To the reader: each result here is what a machine-learned model estimates the named functional would give, not a calculation or measurement. Some random noise has been added.

For the pair binding energy for a pair of adjacent defects in SiGe, ordered as zinc blende (the real alloy is random) comprising O occupying one Si site and an interstitial Zr atom (remark: all defects neutral), the ML-estimated HSE06 value is 3.2 eV.
For the pair dissociation energy (energy needed to split the neutral pair into isolated neutral defects) for SiGe (F-43m) with Se substituting for Ge sitting right next to one Zr atom in place of a host Ge atom, the ML-estimated HSE06 value is 1.3 eV.
System: a complex of the Fe_i defect and a single Al interstitial at nearest-neighbour separation in Ge; functional: ML-estimated HSE06; neutral binding energy (referenced to the two isolated neutral defects, positive if pairing is favoured): about 1.5 eV.
In the case of Ca occupying one Ge site in the first coordination shell of the Zn_i defect in SiGe, the neutral complex binding energy from ML-estimated HSE06 is about 3.1 eV.
Density functional theory with ML-estimated HSE06 puts the binding energy (energy released when two neutral defects form a neutral pair) for the 1NN complex of Se substituting for Si with an interstitial Hf atom in SiGe at 1.5 eV.
ML-estimated HSE06 binding energy (cost of moving the two defects far apart, all species neutral) for one Cl atom in an interstitial position in the first coordination shell of Sr on the Ge sublattice in germanium: about 2.2 eV.
Within the ML-estimated HSE06 approximation, the interstitial trapping energy (energy before capture minus energy after, neutral charge states throughout) for the F interstitial added to the vacancy-dopant cluster BiV in germanium takes the value 1.5 eV.
For a single Cl atom replacing Si next to Sn substituting for Si in silicon, the ML-estimated HSE06 neutral complex binding energy is 1.1 eV.
The entry for an interstitial Sc atom directly beside Na at a site normally held by Ge in SiGe, ordered as zinc blende (the real alloy is random) records the ML-estimated HSE06 binding energy (cost of moving the two defects far apart, all species neutral) as 2.98 eV.
The pairwise binding energy that ML-estimated HSE06 assigns to a single Cu atom replacing Ge and Mo on the Ge sublattice in adjacent positions in the Ge lattice (remark: all defects neutral) is about 0.4 eV.
We report the ML-estimated HSE06 pair binding energy for the first-neighbour pair formed by Pt substituting for Si and W substituting for Ge in SiGe, ordered as zinc blende (the real alloy is random) (remark: all defects neutral) as 0.8 eV.
Result for an extra Pd atom between lattice sites and an interstitial O atom side by side in silicon, ML-estimated HSE06 level, binding energy (cost of moving the two defects far apart, all species neutral): about 0.8 eV.
The entry for one Sc atom in an interstitial position added to a vacancy decorated with two C on adjacent substitutional sites in Si records the ML-estimated HSE06 interstitial trapping energy (energy before capture minus energy after, neutral charge states throughout) as 5.30 eV.
Going by ML-estimated HSE06, the neutral binding energy (referenced to the two isolated neutral defects, positive if pairing is favoured) for the 1NN complex of interstitial Ag with Te occupying one Si site in Si (Fd-3m) should be about -0.04 eV.
